orthorhombic BaSiO3 (001) on a cubic ZnGa2O4 (100) substrate was studied in ML-r²SCAN+rVV10 with HSE06 band edges, where its valence-band offset (BaSiO3 minus ZnGa2O4) equals 0.54 eV.